Estimates, from a fitted model

# ML-estimated electrical resistivity [μΩ·cm]; ML-estimated bulk modulus [gigapascals]
SeTeZr is 137, 34.2
intermetallic TmInPd₂ is 26.6, 115
hafnium carbide (Hf₂C) is 40.4, 162
LaCrPO is 1448, 88
ZrAlSe is 94, 89
Pm-3m Fe3BN is 114, 225
intermetallic Cu₀.₉₂Ni₀.₀₈ (Fm3̄m) is 3.84, 144
manganese cobalt oxide (Mn₄Co₂O) is 106, 128
neodymium yttrium carbide (Nd₂Y₂C) (P6₃/mmc) is 110, 51
magnesium barium tin germanide (Mg₃Ba₃SnGe₄) is 127, 41.9
intermetallic Be₀.₇W₀.₃ is 35.6, 219
La0.8Ce0.2Ge2 is 80, 70
Sm(FeC)₂ is 128, 143
GeNbPd is 138, 178
intermetallic LuTi₄Sn is 120, 102